CoY2BaO5 (Pnma, orthorhombic), (100) surface
functional: an ML model of the study of adsorption in HSE06 (starting from r2SCAN+rVV10's structures)
ΔE_ads(CO) at the HSE06 level: -0.7 eV